Estimates for ideal, clean interfaces

compound, functional, remark, result
Fddd TiSi2(001) on Pnma PtSi(101), ML-r²SCAN+rVV10, -, work of separation per unit area 3.25 J/m2
P63/m Nb3Te4(10-10) on R-3m Sb(0001), ML-r²SCAN+rVV10, -, work of separation per unit area 0.67 J/m2
Fm-3m Ac(100) on Fm-3m MgO(100), ML-r²SCAN+rVV10, this method failed a lab check: work of separation, work of separation per unit area 0.45 J/m2
Cmc21 WP2(010) on R-3m Sr2NI(10-11), ML-r²SCAN+rVV10, this method failed a lab check: work of separation, work of separation per unit area 0.74 J/m2
Fd-3m LaRu2(100) on Fd-3m MgIn2S4(100), ML-r²SCAN+rVV10, this method failed a lab check: work of separation, work of separation per unit area 2.83 J/m2
P-3m1 Zr5Te6(11-20) on F-43m CdS(110), ML-r²SCAN+rVV10, this method failed a lab check: work of separation, work of separation per unit area 1.01 J/m2
CuZn(110) on MgTiO3(10−14) (ilmenite structure), ML-r²SCAN+rVV10, this method failed a lab check: a work of adhesion's change between two substrates, interface separation energy 0.89 J/m2
Pt(001)–HfO2(100) (polar orthorhombic hafnia type) interface, ML-r²SCAN+rVV10, this method failed a lab check: a work of adhesion's change between two substrates, interface separation energy 1.48 J/m2